Neither calculated nor measured, every value below is a machine-learned model's estimate of what the named method would find. Some random noise has been added.

For the Zr interstitial trapped by a complex of one vacancy and three Se on adjoining lattice sites in Ge, the interstitial binding energy (relative to the existing neutral cluster and a distant neutral interstitial, positive if bound) expected from estimated HSE06 is 2.4 eV.
If estimated HSE06 is used for interstitial vanadium with the Cu_Si substitutional defect as its nearest neighbour in SiGe, ordered as zinc blende (the real alloy is random), the resulting pair dissociation energy (energy needed to split the neutral pair into isolated neutral defects) is 2.09 eV.
The estimated HSE06 number for the total neutral-cluster binding energy of the TeAl2V complex in Si is 5.4 eV.
Estimated HSE06 | Y substituting for Ge and Ru substituting for Si on neighbouring sites in SiGe, ordered as zinc blende (the real alloy is random) | neutral binding energy (referenced to the two isolated neutral defects, positive if pairing is favoured) | about 2.2 eV
Method: estimated HSE06; property: association energy (energy released on pairing, with all species neutral); structure: Au on the Ge sublattice as a nearest neighbour of As at a site normally held by Si in SiGe, ordered as zinc blende (the real alloy is random); value: 1.60 eV.
Method: estimated HSE06; property: pair binding energy (neutral charge states, negative if unbound); structure: Fe at a site normally held by Si paired with C at an interstitial site at nearest-neighbour distance in Si; value: 1.97 eV.
Turning to substitutional Ga on the Si site and interstitial O side by side in SiGe (F-43m) (remark: all defects neutral), the estimated HSE06 pairwise binding energy amounts to 0.3 eV.
The pair dissociation energy (energy needed to split the neutral pair into isolated neutral defects) obtained with estimated HSE06 for silicon containing the Cu_i defect and the Au interstitial as nearest neighbours is about 1.0 eV.
For reference, the estimated HSE06 binding energy (separated minus paired, all defects neutral) for a defect pair in Si with Zr at a site normally held by Si next to a single Mn atom replacing Si is 1.93 eV.
The estimated HSE06 data give the neutral-pair binding energy for a single Cl interstitial immediately neighbouring the Fe interstitial in Si as 0.3 eV.
